Machine-learning estimates for real and hypothetical materials (not simulated directly):

Formula; Space group; System; Method; Result
HoCu2O4; C2/c; -; ML-r²SCAN+U; energy of formation -2.0 eV/atom
NaHgRhF6; P-31c, No. 163; -; ML-r2SCAN; shear modulus 16 GPa
BeCdSe2; P-4m2, No. 115; temperature: 300; ML-r²SCAN+rVV10; mean lattice thermal conductivity with one isotope of each element at 300 K by the Boltzmann equation in r2SCAN 11 W/(m K)
PbV2(P2O7)2; P-1; -; ML-r²SCAN+U; predicted band gap 1.5 eV